Machine-learning estimates, not calculations

1. β-Si3N4, Mg substituting for Si with the Sc_Si substitutional defect as its nearest neighbour: ML-predicted HSE06 binding energy (attraction positive) for Mg_Si(-2) + Sc_Si(-1) → Mg_Si–Sc_Si(-3) -1.31 eV
2. hafnon, HfSiO4, vacancy of Hf next to interstitial Mn: ML-predicted HSE06 (remark: shallow levels aren't counted) transition level above valence band (+3/+2) 0.91 eV
3. cubic InP [F-43m], substitutional C on the P sublattice beside Be on the In site: estimated HSE06 binding energy for all-neutral constituents -0.19 eV
4. β-Ga2O3, nearest-neighbor pair of a N interstitial and a C atom occupying an O site: surrogate HSE06 (remark: shallow levels aren't counted) E(0/-1) − E_VBM 3.3 eV
5. monoclinic HfO2 [P21/c], complex of a single F atom replacing O and C substituting for Hf at nearest-neighbour separation: ML-predicted HSE06 (remark: shallow levels aren't counted) +3/+2 charge-state transition energy above the VBM 0.25 eV
6. Si-I, nearest-neighbor pair of B substituting for Si and substitutional Ag on the Si sublattice: estimated HSE06 (remark: shallow levels aren't counted) CBM-referenced depth of ε(0/-1) 0.6 eV
7. rutile GeO2, Be on Ge's site next to N on O's site: ML-predicted HSE06 (remark: shallow levels aren't counted) transition level above valence band (-2/-3) 3.59 eV
8. monoclinic ZrO2 [P21/c], nearest-neighbor pair of interstitial oxygen and a Sr_Zr substitution: estimated HSE06 binding energy (positive if they attract) (Sr_Zr(0) + O_i(0) → Sr_Zr–O_i(0)) 1.5 eV